Neural-network predictions for materials that may not exist

formula	theory	remark	electron barrier height [eV]
CoSi (110)/ZnSiO3 (100) stack	ML-r2SCAN+rVV10 with HSE06 band edges	this method failed a lab check	1.98
Pr (0001)/hexagonal BN (0001) stack	ML-r2SCAN+rVV10 with HSE06 band edges	this method failed a lab check; 4f levels left out	1.26